Task: estimate the ML-r²SCAN with HSE06 band edges result for a Li-on-Mg substitution in MgTiN2 (No. 141) (remark: further charges may be stable).
Answer: ε(0/-) − E_v 0.00 eV

Q: What does ML-r2SCAN meta-GGA give for the (102) facet of BaSr8 (No. 139)?
A: The WF is 2.60 eV.

Q: What does ML-HSE06 hybrid DFT give for La14Ti7Zn7NiO44 (No. 14)?
A: The optical permittivity ε_opt is 5.09.

Task: estimate the ML-G0W0 with spin-orbit coupling result for Li2CaZrO4 (No. 119).
Answer: predicted bandgap 5.38 eV

Q: What does ML-r²SCAN+rVV10 with HSE06 band edges give for the Ir(111)–KCl(110) interface?
A: The Φ_Bn is 3.27 eV.

Q: What does ML-r2SCAN meta-GGA give for LaMgGa3 (No. 119)?
A: The bulk modulus B is 67 GPa.

Task: estimate the ML-r2SCAN meta-GGA result for the (20-1) surface of La2SO6 (C2/c).
Answer: E_surf 0.68 J/m2

Task: estimate the ML-r²SCAN+rVV10 with HSE06 band edges result for a NbAs(001) (I41md) contact on LaBr3(10-11) (P63/m) (remark: this method failed a lab check).
Answer: Φ_Bn 1.22 eV

Q: What does ML-r2SCAN meta-GGA give for Mg5BeTe4Br4 (P222)?
A: The electron effective mass is 0.37 m_e.

Q: What does ML-r²SCAN+U give for Co2CrTi3(PO4)6 (R3) (at 300 K)?
A: The lattice thermal conductivity κ_pure of isotopically pure material is 2.78 W/mK.

Q: What does ML-HSE06 hybrid DFT give for PdGa2Se4 (P21/c)?
A: The predicted bandgap is 1.87 eV.

Q: What does ML-r²SCAN+U give for Po3VO8 (No. 147)?
A: The hole effective mass is 7.1 m_e.

Task: estimate the ML-r2SCAN meta-GGA result for the (20-1) facet of Ba2PdV2O8 (No. 12).
Answer: ionisation energy 4.32 eV

Task: estimate the ML-r²SCAN+rVV10 result for K2CaThS4 (No. 70).
Answer: electron effective mass 0.86 m_e

Task: estimate the ML-r²SCAN+rVV10 result for the (130) surface of Ba2BeAs2 (Cmc21) (from the bulk band edges).
Answer: ionisation energy 2.97 eV

Q: What does ML-r²SCAN with hybrid band edges give for an amorphous SiO1.22N0.52/GaSb stack (remark: a learned potential made the glass; this method failed a lab check)?
A: The conduction-band offset ΔE_c (Si1O1.22N0.52 relative to GaSb) is 3.42 eV.